{"compound": "Nb₄ZnSi", "space_group": "P4/mcc", "system": "(100) surface", "method": "ML-r²SCAN", "WF [eV]": 4.2}
{"compound": "ZnZrN₂", "space_group": "P3m1", "system": "paired Zn-on-Zr and Zr-on-Zn antisites, charge: 0", "method": "ML-r²SCAN", "formation energy of a close antisite pair [eV]": 1.5}
{"compound": "LaS on CdSe(000-1)", "method": "ML-r²SCAN", "interface energy E_int [J/m²]": -0.6}
{"compound": "YBi₃O₄Br₄", "space_group": "Pmm2", "method": "ML-r2SCAN+rVV10", "valence-band hole effective mass [m_0]": 1.4}
{"compound": "Rh3In on amorphous HfO2", "method": "ML-r²SCAN", "remark": "a learned potential made the glass; this method failed a lab check", "Φm,eff [eV]": 4.4}
{"compound": "interface of AlAsSb (50% Sb) with InGaAs (75% In), coherently strained to (001)-oriented InP", "method": "ML-HSE06 + spin-orbit coupling", "remark": "this method failed a lab check", "valence-band offset (AlAs₀.₅Sb₀.₅ minus In₀.₇₅Ga₀.₂₅As) [eV]": -0.1}
{"compound": "LaNd6HoO12", "space_group": "C2/m", "method": "ML-r²SCAN", "ε∞": 4.0}
{"compound": "Al₆C₅", "space_group": "C2/m", "system": "(401̄) surface", "method": "ML-r²SCAN", "VBM depth below vacuum [eV]": 4.0}
{"compound": "LaHfRhGa", "space_group": "P4mm", "method": "ML-r²SCAN", "estimated VBM–CBM gap [eV]": 0.0}
{"compound": "ZrIr2 on 3C-SiC(001)", "method": "ML-r2SCAN with HSE06 band edges", "remark": "this method failed a lab check", "ΦBn [eV]": 0.7}
{"compound": "interface of GaAsSb (75% Sb) with AlGaSb (81.25% Al), coherently strained to (001)-oriented In₀.₃₇₅Al₀.₆₂₅As", "method": "ML-HSE06 + spin-orbit coupling", "remark": "this method failed a lab check", "conduction-band offset (Al₀.₈₁₂₅Ga₀.₁₈₇₅Sb minus GaAs₀.₂₅Sb₀.₇₅) [eV]": 0.0}
{"compound": "Cu₂ZnGeSe₄ (001) [I4̄2m] with a TiAl (110) [P4/mmm] overlayer", "method": "ML-r2SCAN+rVV10 with HSE06 band edges", "remark": "this method failed a lab check", "ΦBn [eV]": 0.3}
{"compound": "SrCaAgF₅", "space_group": "R3̄m", "method": "ML-HSE06", "estimated VBM–CBM gap [eV]": 4.5}
{"compound": "Sc2TiGaB8", "space_group": "Pm", "method": "ML-r2SCAN, quasi-harmonic to first order", "average linear CTE at 300 K (r2SCAN) [×10⁻⁶ K⁻¹]": 7}
{"compound": "Co₆₀Ta₂₄Fe₁₂B₄ glass (at.%)", "method": "ML-r²SCAN", "remark": "a learned potential made the glass", "density (d) [g/cm³]": 11.6}
{"compound": "aluminium monosulfide (AlS)", "space_group": "Pnma", "system": "vacancy on the Al sublattice, at the defect's most favorable μ limit", "method": "ML-r2SCAN+rVV10 with HSE06 band edges", "remark": "further charges may be stable", "defect formation energy E^f for a mid-gap Fermi level [eV]": 2.1}
{"compound": "V₂Ga₂Ni₃Ir₂Pt₂", "space_group": "R3m", "system": "(112̄0) surface", "method": "ML-r²SCAN", "surface energy σ [J/m²]": 2.0}
{"compound": "ZrCl₂ (0001) [R3m] with a TiN (100) [Fm3̄m] overlayer", "method": "ML-r2SCAN+rVV10 with HSE06 band edges", "remark": "this method failed a lab check", "ΦBn [eV]": 0.3}
{"compound": "BeCu/Ga₂AsP (110)", "method": "ML-r2SCAN with HSE06 band edges", "remark": "this method failed a lab check", "ΦBn [eV]": 1.0}
{"compound": "amorphous In₂₁S₇₉ (at.%)", "method": "an ML model of a learned potential", "mass per unit volume [g/cm³]": 3.1}
{"compound": "amorphous In₁₄Ga₁₀Sn₈Se₆₈ (at.%)", "method": "ML-r²SCAN", "remark": "a learned potential made the glass", "DC dielectric constant": 16}
{"compound": "LaSc₂₁P₁₄Br₇N₄", "space_group": "P6₃/mmc", "system": "(101̄2) surface", "method": "ML-r2SCAN+rVV10", "WF [eV]": 3.5}
{"compound": "interface of GeSn (12.5% Sn) with Al₀.₅Ga₀.₅As₀.₇₅Sb₀.₂₅, coherently strained to (001)-oriented In₀.₃₇₅Ga₀.₆₂₅P", "method": "ML-HSE06 + spin-orbit coupling", "remark": "this method failed a lab check", "valence-band offset (Ge₀.₈₇₅Sn₀.₁₂₅ minus Al₀.₅Ga₀.₅As₀.₇₅Sb₀.₂₅) [eV]": 0.7}
{"compound": "Na₁₈H₁₈S₄", "space_group": "Cc", "method": "ML-HSE06", "estimated VBM–CBM gap [eV]": 4.5}